Calculated results with some random noise added

Crystal; Space group; Case; Method; Result
baddeleyite (ZrO2); -; Ge_{Zr}–N_{O} pair; approximate HSE06; complex binding energy for (Ge_{Zr}–N_{O}) (q = -3) from Ge_{Zr} (q = -2) + N_{O} (q = -1) (energy cost of separating the pair) -0.7 eV
o-HfO2; Pca21, No. 29; N_{O}–N_{O} pair; approximate HSE06; (+2/+1) thermodynamic transition level above the valence band edge 1.98 eV